Estimates, from a fitted model

# ML-estimated point of fusion [K]; ML-estimated thermal conductivity [W/(m K)]
NaSiNO | 1603 7.2
HfSb2Ni2 | 1475 14.8
Ca5V3Re3S12Cl13 | 905 1.14
PbTe2 [No. 225] | 865 0.96
CaBiS(PS4) | 1101 0.95
ZnEu2O4 | 2008 4.43
Cr5Lu3O12 | 2600 5.4
MgNiGe3 | 964 29.5
K0.25Cs0.75O1.87 | 701 0.81
EuFe4Ga8 | 1252 8.1
Ag2Sn(SbSe3)2 | 820 0.364
potassium germanium bromide | 538 0.52
Zn13Ir | 932 38.9
HoMo6Ge6 | 1905 8.5
Cs3TlI6 | 678 0.302
Rb9Nd3PBr23 | 840 0.378
gallium vanadate [No. 152] | 1138 3.73
NaSrMg3B6F27 | 603 2.11
RbBaF3 | 1299 1.89
Rb3SmCl6 | 1065 0.82
K2RuBr6 [No. 12] | 711 0.68
PrRhGe | 1666 7.1
In9Dy26Ni8 [No. 127] | 1225 6.0
Cd2Sn | 522 37.8
scandium tribromide | 1009 1.70
AsMo | 1929 31.9
Zn2Si | 991 8.5
Cr3.1Pt0.9 | 1919 8.4
Ba0.64Ca0.36F2 [Fm-3m] | 1546 2.95
Y3Co2Ge2 | 1583 2.27
Sb2SO6 [No. 12] | 750 2.25
CoPd2 | 1580 83